Surrogate-model predictions

Crystal	Space group	System	Functional	Remark	Result
wurtzite GaN	-	missing Ga atom beside a Cu atom occupying a Ga site	ML-estimated HSE06	shallow levels aren't counted	0/-1 level, VBM-referenced 1.34 eV
monoclinic HfO2	-	substitutional Se on the O site paired with a single Lu atom replacing Hf at nearest-neighbour distance	ML-HSE06	shallow levels aren't counted	ε(+3/+1) − E_V 1.41 eV
monoclinic ZrO2	P21/c	one Re atom in place of a host Zr atom adjacent to F on the O sublattice	surrogate HSE06	shallow levels aren't counted	ε(+3/+2) − E_V 2.58 eV
diamond cubic Si	-	Ag-on-Si substitution paired with the Ag-on-Si substitution at nearest-neighbour distance	surrogate HSE06	shallow levels aren't counted	E(+1/0) − E_VBM 0.08 eV